Task: estimate the ML-r²SCAN+rVV10 with HSE06 band edges result for the point defect V_Rb in Rb3GaSe3 in C2/m (at the chemical potential limit most favorable to the defect) (remark: further charges may be stable).
Answer: energy of defect formation with the Fermi level at the gap centre 0.27 eV

Task: estimate the ML-r²SCAN+rVV10 with HSE06 band edges result for the point defect Cl_S in CuCoGeS4 in Imma (at the chemical potential limit most favorable to the defect) (remark: further charges may be stable).
Answer: energy of defect formation with the Fermi level at the gap centre 0.66 eV

Q: What does an ML model of the study of a defect (r²SCAN+rVV10, against HSE06's band edges, with one trapped carrier's self-interaction removed) give for the point defect Co_Zn in Cd2Zn2TeSe3 in C2 (remark: further charges may be stable)?
A: The defect formation energy E_f (E_F at midgap, most favorable chemical potentials) is 0.19 eV.

Task: estimate the ML model of the study of a defect (r²SCAN+rVV10, against HSE06's band edges) result for the point defect H_i in AlSbTe3 in R3m (remark: further charges may be stable).
Answer: defect formation energy E_f (E_F at midgap, most favorable chemical potentials) 1.20 eV

Task: estimate the ML-r²SCAN+rVV10 with HSE06 band edges result for the point defect As_Te in chalcopyrite silver indium ditelluride (at the chemical potential limit most favorable to the defect) (remark: further charges may be stable).
Answer: energy of defect formation with the Fermi level at the gap centre 0.58 eV

Q: What does an ML model of the study of a defect (r²SCAN, against HSE06's band edges, with one trapped carrier's self-interaction removed) give for the point defect Ti_i in MgNiGeO4 in Pnma (remark: further charges may be stable)?
A: The defect formation energy E_f (E_F at midgap, most favorable chemical potentials) is 3.54 eV.

Q: What does ML-r²SCAN with HSE06 band edges give for the point defect Ge_As in YAs2 in P6222 (at the chemical potential limit most favorable to the defect) (remark: further charges may be stable)?
A: The energy of defect formation with the Fermi level at the gap centre is 0.90 eV.

Task: estimate the ML-r²SCAN with HSE06 band edges result for the point defect Cl_O in zircon-type hafnium(IV) silicate (at the chemical potential limit most favorable to the defect) (remark: further charges may be stable).
Answer: energy of defect formation with the Fermi level at the gap centre 2.55 eV

Task: estimate the ML-r²SCAN+rVV10 with HSE06 band edges result for the point defect Ga_Sr in Sr2ScGaS5 in Cmc21 (at the chemical potential limit most favorable to the defect) (remark: further charges may be stable).
Answer: energy of defect formation with the Fermi level at the gap centre 1.41 eV

Task: estimate the ML-r²SCAN with HSE06 band edges result for the point defect V_O in Gd6Ti3TeO18 in P1 (at the chemical potential limit most favorable to the defect) (remark: further charges may be stable).
Answer: energy of defect formation with the Fermi level at the gap centre 1.49 eV

Task: estimate the ML-r²SCAN+rVV10 with HSE06 band edges result for the point defect V_Hg in Pr2Zn2HgO6 in P21 (at the chemical potential limit most favorable to the defect) (remark: further charges may be stable).
Answer: energy of defect formation with the Fermi level at the gap centre 2.14 eV

Task: estimate the ML model of the study of a defect (r²SCAN, against HSE06's band edges) result for the point defect Y_Ge in germanium (Ge) in Fd-3m (remark: further charges may be stable).
Answer: defect formation energy E_f (E_F at midgap, most favorable chemical potentials) 3.20 eV

Task: estimate the ML-r²SCAN+rVV10 with HSE06 band edges result for N on As's site in SiGeAs6S6 in Pc (in the growth that favours it most) (remark: further charges may be stable).
Answer: energy of defect formation with the Fermi level at the gap centre 1.95 eV

Task: estimate the ML-r²SCAN+rVV10 with HSE06 band edges result for interstitial Se in Mg2In2Se5 in P-3m1 (in the growth that favours it most) (remark: further charges may be stable).
Answer: energy of defect formation with the Fermi level at the gap centre 1.47 eV

Q: What does an ML model of the study of a defect (r²SCAN+rVV10, against HSE06's band edges) give for the point defect Au_V in divanadium pentoxide (V2O5) in C2/m (remark: further charges may be stable)?
A: The defect formation energy E_f (E_F at midgap, most favorable chemical potentials) is 3.41 eV.

Task: estimate the ML model of the study of a defect (r²SCAN+rVV10, against HSE06's band edges, with one trapped carrier's self-interaction removed) result for the point defect F_Se in ZrSn2Se4 in Pbam (remark: further charges may be stable).
Answer: defect formation energy E_f (E_F at midgap, most favorable chemical potentials) 0.79 eV

Q: What does ML-r²SCAN+rVV10 with HSE06 band edges give for the point defect V_As in SrAlAsSe in R3m (at the chemical potential limit most favorable to the defect) (remark: further charges may be stable)?
A: The energy of defect formation with the Fermi level at the gap centre is 2.12 eV.

Q: What does ML-r²SCAN with HSE06 band edges give for the point defect Al_Mn in CaMn2N2 in P-3m1 (at the chemical potential limit most favorable to the defect) (remark: further charges may be stable)?
A: The energy of defect formation with the Fermi level at the gap centre is 0.91 eV.

Q: What does ML-r²SCAN with HSE06 band edges give for the point defect La_Sr in Sr4SiSn3As8 in P2221 (at the chemical potential limit most favorable to the defect) (remark: further charges may be stable)?
A: The energy of defect formation with the Fermi level at the gap centre is 0.44 eV.

Q: What does ML-r²SCAN with HSE06 band edges give for the point defect S_i in tin hexathiohypodiphosphate (Sn2P2S6) in C2/m (at the chemical potential limit most favorable to the defect) (remark: further charges may be stable)?
A: The energy of defect formation with the Fermi level at the gap centre is 0.86 eV.

Q: What does ML-r²SCAN with HSE06 band edges give for the point defect N_Te in SrSiTeO6 in P312 (at the chemical potential limit most favorable to the defect) (remark: further charges may be stable)?
A: The energy of defect formation with the Fermi level at the gap centre is 6.22 eV.

Q: What does ML-r²SCAN+rVV10 with HSE06 band edges give for the point defect Ge_P in HoMnPS in Pnma (at the chemical potential limit most favorable to the defect) (remark: further charges may be stable)?
A: The energy of defect formation with the Fermi level at the gap centre is 0.88 eV.

Task: estimate the ML model of the study of a defect (r²SCAN, against HSE06's band edges) result for interstitial H in Ba4Ti3O10 in Fmm2 (remark: further charges may be stable).
Answer: defect formation energy E_f (E_F at midgap, most favorable chemical potentials) 0.36 eV

Q: What does ML-r²SCAN with HSE06 band edges give for a vanadium substitutional on Ga in gallium sesquioxide (Ga2O3) in C2/m (at the chemical potential limit most favorable to the defect) (remark: further charges may be stable)?
A: The energy of defect formation with the Fermi level at the gap centre is -0.30 eV.